The following values are all machine-learning estimates of the named functional's results, rather than calculations or measurements. Some random noise has been added.

Evaluating the complex binding energy (> 0 is attractive) for neutral defects for C at an interstitial site neighboring a Mn-for-In substitution in cubic indium(III) oxide with ML-estimated HSE06 gives 1.6 eV.
The ML-estimated r2SCAN result for the dopant segregation energy (best interface site relative to the semiconductor interior, negative if the interface is preferred) of the TiPt$_{8}$/Si (110) heterointerface hosting a single Pt interstitial (remark: an idealized interface) is -2.4 eV.
System: the Pt interstitial complexed with the Ta interstitial (Pt(i)–Ta(i)) in α-OSn (P4/nmm, tetragonal); functional: ML-estimated HSE06; complex binding energy (positive means attraction) for neutral defects: about 1.12 eV.
Entry for S on F's site next to Sn on Ca's site in CaF2 (Fm-3m): ML-estimated HSE06 association energy (neutral defects, positive means attraction) = 6.8 eV.
Checked the ML-estimated HSE06 binding energy for neutral defects (isolated defects minus complex) for the Cl-Hf pair (Cl_O–Hf_Si) in zircon (ZrSiO4) and got 2.25 eV.
For a system consisting of the CoAl (110)/TiSi$_{2}$ (001) (C54 structure) interface with F at 3.8 atoms per nm² (remark: this method has passed no lab check, and failed one on pairs that react), the ML-estimated r2SCAN+rVV10 relaxed separation work (lower of the values for leaving the impurity on the film or on the substrate) is 2.34 J m⁻².
ML-estimated HSE06 trap binding energy (last interstitial only, all species neutral, positive if trapped) for the Na_i defect added to a single S3V defect in Si: 3.1 eV.
Evaluating the binding energy (positive if they attract) (between neutral defects) for the (Sb_As–Ni_i) defect complex in cubic boron arsenide with ML-estimated HSE06 gives 0.4 eV.
With the ML-estimated r2SCAN functional, the relaxed work of separation for the Na (110)/N-terminated TaN (11$\bar{2}$1) (ε-TaN structure) stack with 0.50 ML of Cl between the layers (remark: not checked against measurements) works out to 1.34 J m⁻².
The short answer is that the ML-estimated r2SCAN work of separation (relaxed, with the impurity staying on whichever surface gives the lower energy) for Pd$_{2}$Si (10$\bar{1}$1) (Fe2P type) covered first with an amount of C equivalent to 3/4 ML and then with Ir (001) (remark: not checked against measurements) is 1.9 J m⁻².
Result for KCl (110) (rock salt type) coated with Cr (110), with 0.61 ML of Cl at the boundary (remark: not checked against measurements), ML-estimated r2SCAN level, relaxed work of adhesion: 0.1 J m⁻².
Within ML-estimated HSE06, the binding energy Eb for neutral defects (positive means attraction) for In on Ge's site next to interstitial Pt in zinc-blende SiGe (F-43m, an ordered alloy) comes to 1.47 eV.
Method: ML-estimated r2SCAN; property: interfacial segregation energy; structure: an extra Ta atom between lattice sites at the BaSi (relaxed from COD 2311051)/Ge (111) interface (remark: an idealized interface); value: -3.2 eV.
Going by ML-estimated r2SCAN+rVV10, the film-substrate work of separation (including relaxation, with the impurity remaining on the surface where it is more stable) for the Cr (110)/Ti-terminated Ti$_{5}$Si$_{3}$ (0001) (Mn5Si3 type) stack with 2.8 atoms/nm² of B between the layers (remark: this method has passed no lab check, and failed one on pairs that react) should be about 2.9 J m⁻².
ML-estimated r2SCAN bulk-to-interface segregation energy for interstitial Co at the interface of Nb on Si (110) (remark: an idealized interface): about -3.0 eV.
The ML-estimated HSE06 prediction for the trapping energy (energy released when the neutral cluster binds one more neutral interstitial) of interstitial Ti bound to a monovacancy with four In substituted in its first shell in diamond-cubic Ge is 1.30 eV.
Estimated binding energy E_b (positive means attraction) for neutral defects for Ni(i)–Cl(S) in molybdenite (molybdenum(IV) sulfide) (P63/mmc, No. 194) (ML-estimated HSE06): about 0.70 eV.
For an overlayer of TiAl (101) on BeAl$_{2}$O$_{4}$ (101) (olivine type) with 3/4 ML of C at the buried interface (remark: this method failed a lab check: a work of adhesion's change between two substrates), ML-estimated r2SCAN+rVV10 gives the work of separation (relaxed, with the impurity staying on whichever surface gives the lower energy) as about 1.5 J m⁻².
